Estimates from a network trained on simulations (not calculations)

| formula | space group | theory | result |
|---|---|---|---|
| HfZr2GeO8 | I-42m, no. 121 | ML-r²SCAN | ε_inf 4.75 |
| La2Cu2O5 | Pna21, no. 33 | ML-HSE | ε_inf 4.43 |
| CeZnF6 | R-3, no. 148 | ML-HSE | ε_inf 2.39 |
| Na4TeO5 | P-1, no. 2 | ML-r²SCAN | high-frequency dielectric constant ε_∞ (r2SCAN) 2.88 |
| Rb2LiUCl6 | Fm-3m | ML-HSE | ε_inf 2.80 |
| CsPb2(CO3)2F | P63/mmc, no. 194 | ML-r2SCAN and r2SCAN+rVV10 | ε_inf 3.53 |
| Ca2MoO4 | Pbam, no. 55 | ML-HSE | ε_inf 4.25 |
| AuMgAlTe3 | Cm, no. 8 | ML-HSEsol | ε_inf 7.40 |
| VIn3Sb2O12 | I4/mmm, no. 139 | ML-r²SCAN | ε_inf 5.22 |
| W2V2O11 | P1, no. 1 | ML-HSE | ε_inf 4.91 |
| Ba2Pa3TaO12 | Pbca, no. 61 | ML-HSE | ε_inf 4.02 |
| PuCl3 | P63/m | ML-r2SCAN and HSE06 | ε_inf 3.80 |
| Bi3S5 | C2/m, no. 12 | ML-r2SCAN+rVV10 and HSE06 | ε_inf 10.7 |
| Rb3Sn2Cl8 | P-1, no. 2 | ML-HSE | ε_inf 2.99 |
| PbTiO4 | P1, no. 1 | ML-r²SCAN | high-frequency dielectric constant ε_∞ (r2SCAN) 6.49 |
| SrAu2F8 | P2/c | ML-r2SCAN+U and HSE06 | ε_inf 2.45 |
| AlTl3Cd2Se6 | P3112, no. 151 | ML-HSE | ε_inf 8.3 |
| BaCaFeF7 | P21/c, no. 14 | ML-r2SCAN+U and HSE06 | ε_inf 2.33 |
| Ba2MnO3 | C2/c, no. 15 | ML-r2SCANh | ε_inf 4.05 |
| ordered Zn0.5Cd0.5Co2S4 | Cmc21, no. 36 | ML-HSE | ε_inf 9.9 |
| Cs2PbCeSe4 | P2/m, no. 10 | ML-r²SCAN | ε_inf 6.87 |
| CaGe(PO4)2 | P42/nnm, no. 134 | ML-HSE | ε_inf 2.82 |
| Li7Sc7Co7Sb8As | F-43m | ML-HSE | ε_inf 15.3 |
| KGdSiSe4 | P21, no. 4 | ML-r2SCAN and r2SCAN+rVV10 | ε_inf 5.06 |